the interface of Ca<sub>x</sub>Pb<sub>1−x</sub>SnO<sub>3</sub> (x = 0.5) with PbGeO<sub>3</sub> (substrate: NaTaO<sub>3</sub>(001)) was studied in an ML model of a dielectric-dependent hybrid+SOC (remark: this method failed a lab check), where its hole barrier from the first layer into the second equals 0.03 eV.
Within ML-r²SCAN, the (010) surface of Mg2BeS3 [Imm2] is found to have an ionization potential of 6.58 eV.
Within ML-r2SCAN+rVV10, LiBH<sub>2</sub>I<sub>3</sub>Br [No. 29] is found to have a hole mass of 2.31 m_e.
Within ML-PBEsol, the (101) surface of Sr2Pd6Bi [C2/m] is found to have a surface energy of 1.04 J/m².